ML-r2SCAN gives the (105) surface of NbAlB4 [Immm] a surface energy of 2.14 J/m².
ML-HSE06 + spin-orbit coupling gives the Ga₀.₃₁₂₅Al₀.₆₈₇₅Sb/Al₀.₈₇₅In₀.₁₂₅Sb heterojunction (substrate: GaAs(001)) (remark: this method failed a lab check) an electron barrier from the first layer into the second of -0.09 eV.
an ML model of a dielectric-dependent hybrid + spin-orbit coupling gives the Pb₀.₅Sr₀.₅TiO₃/NaSb₀.₅Ta₀.₅O₃ heterojunction (substrate: Ba₀.₅Pb₀.₅TiO₃(001)) (remark: this method failed a lab check) an electron barrier from the first layer into the second of 0.73 eV.
ML-r2SCAN gives C₁₄H₁₂CoN₄O₂ [No. 15] (temperature: 300) a mean lattice thermal conductivity with one isotope of each element at 300 K by the Boltzmann equation in r2SCAN of 1.63 W/(m K).
ML-r2SCAN gives FeRh₄Zn₃ [No. 139] a plasma frequency of 4.78 eV.
ML-r2SCAN+D4 predicts that HfCr₄Te₅ [No. 187] has a shear modulus of 30.3 GPa.
ML-r2SCAN gives the (105) surface plane of Al₅AuLa [No. 123] a work function of 3.91 eV.
ML-r2SCAN gives the palladium–magnesium anti-site defect pair in Mg₄Pd₄Sr₃ [No. 71] (charge: 0) an energy to exchange two nearby atoms of 1.25 eV.
ML-r2SCAN+D3 gives Ge₀.₅Se₀.₂₅S₀.₂₁Ga₀.₀₄ glass (remark: a learned potential made the glass) a formation energy of -0.13 eV/atom.
ML-r2SCAN predicts that W₀.₅₉Zn₀.₂₉N₀.₁₂ glass (remark: a learned potential made the glass) has a formation energy of 0.29 eV/atom.
ML-r2SCAN+rVV10 predicts that amorphous Si7Se55Te38 (remark: a learned potential made the glass) has a density of 4.76 g/cm³.
ML-r2SCAN+rVV10 gives GaInZnOx glass (Ga:In:Zn = 44:41:15) (remark: a learned potential made the glass) a Young's modulus of 108 GPa.
ML-r2SCAN gives La in Ag at 650 K a free energy of segregation to grain boundaries of -0.92 eV.
ML-r2SCAN+U predicts that the (001) surface plane of TiMnCa₂O₅ [No. 62] (from the bulk band edges) has an ionization potential of 4.58 eV.
ML-r2SCAN+rVV10 gives AlGaSb₂ [No. 122] (remark: without LO-TO splitting) a top optical phonon of 325 cm⁻¹.
ML-r2SCAN predicts that V_N (q = 0) in YN [No. 5] (N-rich) has a defect formation energy of 3.37 eV.
ML-r2SCAN+U gives W₁₆PbSr₇O₄₈ [No. 12] a hole mass of 7.1 m_e.
ML-RPBE gives the (0001) surface plane of V₅Se₈ [No. 160] an adsorption energy of H by RPBE of -0.25 eV.
ML-r2SCAN predicts that VTa₄C₅ [No. 87] has a plasma frequency of 5.04 eV.
ML-r2SCAN with hybrid band edges gives amorphous Ta₀.₉Nb₀.₁O₂.₅ in contact with monolayer MoS₂ (remark: a learned potential made the glass; this method failed a lab check) an electron barrier of 0.97 eV.
ML-r2SCAN+rVV10 on a learned potential's paths predicts that Scᵢ diffusion in Sc₂Se₂S [No. 12] (ion charge: 3, path: the easiest) has a migration barrier of 2.03 eV.
ML-r2SCAN+rVV10 with HSE06 band edges predicts that TiN (100) on Bi₄Te₃ (011̄5) (remark: this method failed a lab check) has an electron barrier of -0.08 eV.
ML-r2SCAN+rVV10 with HSE06 band edges gives a Si₂CN₄ (100)/HfSe₃ (001) heterostructure a valence offset (film less substrate) of -1.23 eV.
ML-r2SCAN predicts that crystalline InNbC2 on amorphous HfO2 with 4.5 O/nm² between them (remark: a learned potential made the glass) has a unrelaxed work of separation of 2.93 J/m².
ML-r2SCAN predicts that Cd2AlSbO6 [P21/c] has a bulk modulus of 198 GPa.
ML-r2SCAN+rVV10 gives Ba2P2S6 [P21/c] a hole mass of 2.39 m_e.
ML-r2SCAN predicts that PaNiCsS₃ [No. 63] has a hole mass of 3.23 m_e.
ML-r2SCAN predicts that Ga₄Ru₂La₃ [No. 165] has a plasma frequency of 2.69 eV.
ML-r2SCANh gives Ag₂Ta₃PO₁₁ [No. 167] an energy of formation of -2.41 eV per atom.
ML-r2SCAN gives a-SiO₂/a-HfO₂ (oxide layer: 75% Zr + 25% W) (remark: a learned potential made the glass; this method failed a lab check; the HfO2 is largely crystalline) a threshold shift of -0.124 V.
ML-r2SCAN+rVV10 gives Sr2InO3F [P-421m] a shear modulus of 44.0 GPa.
ML-r2SCAN predicts that CuCs₃Te₃ [No. 15] has a predicted band gap of 0.60 eV.